# Output of a DFT surrogate for known or invented materials (not simulated directly)

- CsNa₅Ag₄Br₁₀ (P2₁): ML-HSE06 predicted VBM–CBM gap 3.24 eV
- Ag₂SbTeS₄ (C2/c): ML-HSE06 predicted VBM–CBM gap 0.00 eV
- Rb₆MgCl₈ (P2₁): ML-HSE06 predicted VBM–CBM gap 5.90 eV
- LaTi₃Al₆CoO₁₈ (Pnma): ML-HSE06 predicted VBM–CBM gap 4.26 eV
- InGa₂AlO₆ (C2/m): ML-HSE06 predicted VBM–CBM gap 4.06 eV
- Zn₂PdO₄ (P-43m): ML-HSE06 predicted VBM–CBM gap 2.11 eV
- Sr₄ScS₂ (Cmcm): ML-HSE06 predicted VBM–CBM gap 0.00 eV
- K₄Sr₂Sn₃F₂₄ (P4mm): ML-HSE06 predicted VBM–CBM gap 4.69 eV
- TaWO4 (P21/c): ML-HSE06 predicted VBM–CBM gap 0.77 eV
- Li₂BiSbS₄ (Ima2): ML-HSE06 predicted VBM–CBM gap 1.53 eV
- Dy2Zr3Ge4 (P21/c): ML-HSE06 (remark: 4f levels left out) predicted VBM–CBM gap 0.00 eV
- La₃Ga₅ZrO₁₄ (P321): ML-G0W0 with spin-orbit coupling predicted VBM–CBM gap 6.14 eV
- nickel orthoarsenate (P-1): ML-HSE06 predicted VBM–CBM gap 4.14 eV
- KCaLaLu₃Cl₁₅ (P-31c): ML-HSE06 predicted VBM–CBM gap 6.25 eV
- Ta₂Ag₃Bi₃Ru₄O₁₉ (R3m): ML-HSE06 predicted VBM–CBM gap 1.13 eV
- calcium chromate(V) (R-3c): ML-HSE06 predicted VBM–CBM gap 2.05 eV
- HgAl₂O(BO₃)₂ (P4mm): ML-HSE06 predicted VBM–CBM gap 3.96 eV
- Tl₃V₂F₇ (I4/mmm): ML-HSE06 predicted VBM–CBM gap 2.12 eV
- Tl₂SbN (P4/nmm): ML-HSE06 predicted VBM–CBM gap 0.00 eV
- Fr₂NbF₆ (C2/m): ML-HSE06 predicted VBM–CBM gap 2.37 eV
- Sr₆AsP₂Cl₃ (C2/m): ML-HSE06 predicted VBM–CBM gap 2.11 eV
- BaCa₂I₆ (C2/c): ML-HSE06 predicted VBM–CBM gap 4.61 eV
- K₂NaRhH₆ (P-3m1): ML-HSE06 predicted VBM–CBM gap 4.39 eV
- K3Cu2MnCl8 (P21/m): ML-HSE06 predicted VBM–CBM gap 0.06 eV
- Au₅InGa (P6₃/mmc): ML-HSE06 predicted VBM–CBM gap 0.00 eV
- Ge(SO3)2 (P21/c): ML-HSE06 predicted VBM–CBM gap 4.93 eV
- Mg3ZnInAsTe4 (Cm): ML-HSE06 predicted VBM–CBM gap 2.03 eV
- BaNiIn (P2₁/m): ML-HSE06 predicted VBM–CBM gap 0.00 eV
- AgRhGeS₄ (Imma): ML-G0W0 with spin-orbit coupling predicted VBM–CBM gap 1.39 eV
- Cu₂BeZnTe₄ (I-42m): ML-HSE06+D3 predicted VBM–CBM gap 0.00 eV
- SrMg₂Si₂O₇ (Pmn2₁): ML-HSE06 predicted VBM–CBM gap 6.24 eV
- Be5CO5 (P6322): ML-HSE06 predicted VBM–CBM gap 3.17 eV